Neural-network predictions for known or invented materials (not calculations)

ML-r2SCAN run on AgAl2AsS2 (I-4m2), (110) surface, from the bulk band edges finished: ionization potential = 5.72 eV
ML-r2SCAN+U and HSE06 run on LiFeF3 (No. 65) finished: high-frequency dielectric constant ε∞ = 2.20